Approximate values from a learned model for known or invented materials.

ML-DFT (r2SCAN) run on orthorhombic Bi1 U5 (010) in Cmmm finished: surface energy = 1.2 J m-2
ML-r²SCAN+rVV10 run on monoclinic AgC12N2H8Cl in C2 finished: incompressibility = 17 GPa